Task: estimate the ML-r2SCAN+rVV10 result for amorphous H43N27La30 at 2.031 g/cm³ (remark: a learned potential made the glass).
Answer: E 67 GPa

Task: estimate the ML-DFT (r2SCAN) result for melt-quenched amorphous aluminum silicon yttrium oxide (Al0.49Si0.27Y0.24O1.635) (remark: a learned potential made the glass).
Answer: low-frequency dielectric constant 9

Task: estimate the ML-DFT (r2SCAN) result for the (100) surface of SrPb7Zr4Ti4O24 (Fmm2).
Answer: surface energy per unit area 0.9 J/m^2

Task: estimate the ML-DFT (r2SCAN) result for a (0001)-oriented surface of Bi13Ir8Sn3O4 (R-3m).
Answer: surface energy per unit area 0.2 J/m^2

Q: What does ML-DFT (r2SCAN) give for Ba2Zn5Si4 (Fmmm)?
A: The plasma frequency is 2.9 eV.

Q: What does ML-r2SCAN with HSE06's shift give for melt-quenched amorphous Ta-Sr-Mg-O (cation ratio Ta:Sr:Mg = 86:9:5) (remark: a learned potential made the glass; this method failed a lab check)?
A: The predicted optical band gap Eg from the Tauc plot is 4.7 eV.

Q: What does ML-RPBE give for a (001)-oriented surface of Pd2Cu3Hg2 (I4mm)?
A: The E_ads(O) from RPBE is 2.1 eV.

Q: What does ML-r2SCAN+rVV10 give for Mg(0001) on top of MgTiO3(0001) (ilmenite type) (remark: this method failed a lab check)?
A: The interfacial work of separation is 1.1 J/m^2.

Task: estimate the ML-r2SCAN+rVV10 with HSE06 band edges result for monolayer Sb2Te3 on Nb(110) (remark: this method failed a lab check).
Answer: n-type barrier height -0.2 eV

Task: estimate the ML-DFT (r2SCAN) result for Y3LaAs4 (Cmmm).
Answer: predicted energy gap 0.0 eV

Task: estimate the ML-DFT (r2SCAN) result for Ba(IO3)2 (barium iodate) (C2/c) (at 300 K).
Answer: isotopically pure κph 1.3 W/mK

Task: estimate the ML-DFT (r2SCAN) result for Cu2BeO4 (Pnma).
Answer: predicted energy gap 0.4 eV

Q: What does ML-r2SCAN+rVV10 give for Al24Cu8P8N35O5 (P-421m)?
A: The B0 is 205 GPa.

Task: estimate the ML-r2SCAN+rVV10 result for C2H5N2Cl (Cmc21).
Answer: electron effective mass m* 3 mₑ

Q: What does ML-DFT (r2SCAN) give for a RuAl contact on SiGe(001)?
A: The areal energy density of the interface is 0.5 J/m^2.

Task: estimate the ML-r2SCAN with HSE06 band edges result for a F(Se) center in ordered ZnSe0.8S0.2 (I-4m2) (remark: further charges may be stable).
Answer: (0/-) thermodynamic transition level above the valence band edge 2.1 eV

Q: What does ML-DFT (r2SCAN) give for a Lu3Sn/SiO2 stack (remark: a learned potential made the glass)?
A: The unrelaxed work of separation is 2.3 J/m^2.

Task: estimate the ML-r2SCAN+rVV10 result for the (105) surface of BaMnW2 (I4/mmm).
Answer: E_vac − EF 2.7 eV

Q: What does ML-r2SCAN, quasi-harmonic to first order give for Fe3Si5NiMo4Ru (C2/m)?
A: The average linear CTE at 300 K (r2SCAN) is 8 10⁻⁶/K.

Task: estimate the ML-r2SCAN with hybrid band edges result for the interface between Ho0.9Ba0.1O1.24N0.14 and monolayer MoS2 (remark: a learned potential made the glass; this method failed a lab check; 4f levels left out).
Answer: conduction band offset (Ho0.9Ba0.1O1.24N0.14 relative to MoS2) 3.0 eV

Q: What does ML-DFT (r2SCAN) give for Hf4Be2Hg4N3 (R3m)?
A: The bulk resistivity at room temperature is 24 uOhm cm.

Q: What does ML-DFT (r2SCAN) give for a (110)-oriented surface of CaYMgAg (P4mm)?
A: The E_vac − EF is 3.2 eV.

Q: What does ML-r2SCAN+rVV10 give for a tetragonal YSi2(001)/CaTiSiO5(100) junction (remark: this method failed a lab check)?
A: The interfacial work of separation is 0.8 J/m^2.

Task: estimate the ML-r2SCAN, quasi-harmonic to first order result for ordered BaS0.5Se0.5 (R-3m).
Answer: average linear CTE at 300 K (r2SCAN) 14 10⁻⁶/K

Q: What does ML-DFT (r2SCAN) give for Ta3InN (Cmcm)?
A: The formation enthalpy is -0.4 eV atom⁻¹.

Task: estimate the ML-r2SCAN+U result for Mg2MoO5 (P212121).
Answer: predicted energy gap 3.1 eV

Task: estimate the ML-r2SCAN+rVV10 with HSE06 band edges result for KrF2(101) on a CaSO4(100) substrate.
Answer: VBO (KrF2 relative to CaSO4) -1.3 eV

Q: What does ML-DFT (r2SCAN) give for NdCrGe3 (P63/mmc)?
A: The plasma frequency is 2.0 eV.

Task: estimate the ML-r2SCAN+rVV10 with HSE06 band edges result for monolayer HfSe2 on RuO2(110) (remark: this method failed a lab check).
Answer: n-type barrier height 0.7 eV

Task: estimate the ML-DFT (r2SCAN) result for TlErTe2 (R-3m).
Answer: clamped-ion permittivity ε∞ computed with the r2SCAN functional 9

Task: estimate the ML-r2SCAN+rVV10 with HSE06 band edges result for monolayer WSSe (S side down) supported on NiAl(110) (remark: this method failed a lab check).
Answer: n-type barrier height 0.6 eV

Q: What does ML-r2SCAN with HSE06 band edges give for a VRh3 contact on Ga2AsP(110) (remark: this method failed a lab check)?
A: The n-type barrier height is 1.0 eV.